Values estimated by a neural network

We ran ML-r2SCAN meta-GGA on a (131) slab of BaSr2PbTe4 (space group Cmmm) and found that its DFT-r2SCAN adsorption energy of atomic oxygen is 1.21 eV.
We ran ML-HSE06 + SOC on GaAs0.6875Sb0.3125/In0.125Ga0.875As on GaAs0.5P0.5(001) (remark: this method failed a lab check) and found that its barrier height for electrons going from GaAs0.6875Sb0.3125 to In0.125Ga0.875As is -0.17 eV.
When Mo_As in Cd3(AsO4)2 (space group P21/c) is calculated with ML-r2SCAN with HSE06 band edges (remark: further charges may be stable), the charge-state transition level (+1/0) referenced to the VBM is 3.45 eV.
When F_O in C9H8ClCoN3O3 (space group Cc) is calculated with ML-DD-RSH-CAM (remark: further charges may be stable), the charge-state transition level (+1/0) referenced to the VBM is 2.58 eV.